Surrogate-model predictions

At the ML-predicted HSE06 level, Te on As's site next to interstitial F in CuAu-I ordered InGaAs2 [P-4m2] (an ordered alloy) shows a binding energy for E_F pinned at the conduction band's bottom of 0.43 eV.
According to estimated HSE06, the Be_Hf-Y_Hf pair in m-HfO2 has an association energy for Be_Hf(+1) + Y_Hf(+1) → Be_Hf–Y_Hf(+2) of 1.32 eV.
At the ML-HSE06 level, the As_Y-La_Y complex in bixbyite Y2O3 shows a binding energy in the neutral charge state of 0.26 eV.
At the surrogate HSE06 level, the nearest-neighbour pair of the N_i defect and the Cl_O substitutional defect in β-Ga2O3 shows a binding energy (positive if they attract) (between neutral defects) of 1.87 eV.
According to surrogate HSE06, a complex of Ga substituting for Si and a N_i interstitial in 4H-SiC has a fixed-charge binding energy (q = +1) of 1.15 eV.
At the surrogate HSE06 level, a C atom at an interstitial site beside substitutional Mg on the Sc sublattice in bixbyite Sc2O3 shows a Fermi-level-dependent binding energy at mid-gap of 1.23 eV.
According to ML-HSE06, a nearest-neighbor pair of silicon substituting for arsenic and phosphorus in place of one boron atom in zinc-blende BAs has a binding energy (positive if they attract) (Fermi level at mid-gap) of 1.43 eV.
According to ML-predicted HSE06, the nearest-neighbour configuration of the Se-on-N substitution and a single C atom replacing N in wurtzite GaN [P63mc] has an association energy for C_N(-1) + Se_N(+1) → C_N–Se_N(0) of 0.5 eV.